Estimates, from a fitted model

For each compound: ML-estimated band gap [electronvolts]; ML-estimated Debye temperature [K]; ML-estimated thermal conductivity [W/(cm K)]; ML-estimated bulk modulus [GPa]; ML-estimated Young modulus [GPa]
Mo0.53PbW0.47O4 | 3.6, 230, 0.0143, 65, 65
Ge0.4Sn0.6S | 1.3, 230, 0.0093, 38.4, 48.0
Er0.8Gd1.2Sn2O7 | 4.8, 480, 0.0210, 189, 230
Sb2O0.03Se2.97 | 1.1, 170, 0.0086, 30.5, 35.2
Na3Nb2PSe11 | 1.6, 180, 0.0087, 22.1, 27.1
Mg4Nb0.2Sb1.8O9 | 4.4, 620, 0.063, 154, 216
La2O0.95C0.05Cl7 | 4.0, 200, 0.0095, 31.4, 30.4
Cd0.926Al0.066Te0.504Se0.504 | 1.6, 170, 0.0181, 47.7, 41.5
cubic K0.9Na0.1I (Fm-3m) | 5.8, 130, 0.0132, 12.6, 15.2
ZnHg0.8Cd0.2Se2 | 1.0, 190, 0.0087, 56, 55
AlSiAgSe4 | 2.9, 230, 0.0071, 41.2, 52
Cs2AlGeAs3 | 1.4, 170, 0.0104, 20.7, 29.9
SrTl2Te4 | 0.61, 130, 0.0050, 24.6, 28.9
Y3P0.08As0.92Se7 | 1.3, 240, 0.0090, 58, 69
Ge0.58TePb0.42 | 0.47, 160, 0.0075, 33.1, 38.3
AgI2.7Cl0.3O8 | 3.1, 200, 0.0073, 30.1, 35.5
BiOCl0.2Br0.8 | 2.8, 170, 0.0089, 45.8, 59
CsPSe5.88Te0.12 | 2.1, 140, 0.0052, 13.6, 18.8
KCd(AlO2)3 | 4.8, 480, 0.0311, 91, 121
RbTb2CuS4 | 2.0, 270, 0.0144, 58, 77
Rb2ZnS2 | 4.0, 200, 0.0121, 25.5, 29.9
AgGa0.92Al0.08Te2 | 1.4, 180, 0.0127, 41.8, 47.6
TlGa5Se7 | 2.2, 210, 0.0106, 37.0, 50.0
MnH6N4O6 | 3.2, 300, 0.0156, 19.3, 24.8
SrPrCuTe3 | 1.3, 180, 0.0102, 39.4, 49.7
KAg2SbO4 | 2.3, 250, 0.0161, 76, 59
Ca2In2O5 | 3.6, 400, 0.0442, 125, 126
YbDySe3 | 1.4, 210, 0.0112, 68, 76
CdAg2Sn0.39Ge0.61S4 | 2.1, 220, 0.0059, 55, 45.8
InLi1.3125Ag0.4375Sb5.75Se11 | 0.9, 190, 0.0063, 36.2, 38.4
RbYHgSe3 | 2.4, 170, 0.0072, 30.8, 42.7
Rb2Sb2Ge3S10 | 2.4, 200, 0.0081, 19.4, 29.7